Machine-learning estimates, not calculations

With ML-predicted r²SCAN+rVV10, we obtain for tetragonal WSi2 (001) deposited on orthorhombic Ca2SnO4 (010) (remark: this method failed a lab check: work of separation) a work per unit area to separate the interface into two free surfaces of 2.7 J/m^2.